Surrogate-model predictions

ML-estimated r2SCAN+rVV10 gives Ca₂PI(0001) covered by Ag₂BaS₂(0001) a work per unit area to separate the interface into two free surfaces of 0.3 J/m2. ML-estimated r2SCAN+rVV10 predicts that Fm-3m MgO(100) on P4/nmm PbBrF(001) has a work per unit area to separate the interface into two free surfaces of 0.3 J/m2. ML-estimated r2SCAN+rVV10 predicts that ZnAl₂O₄(100) covered by TaN(101̄0) (P6̄m2) (remark: this method failed a lab check: work of separation) has a work per unit area to separate the interface into two free surfaces of 1.7 J/m2. ML-estimated r2SCAN+rVV10 predicts that the MgB₂(101̄1)/Ti(0001) interface (remark: this method has passed no lab check, and failed one on pairs that react) has a reversible work per unit area to separate the interface into two free surfaces of 4 J/m2.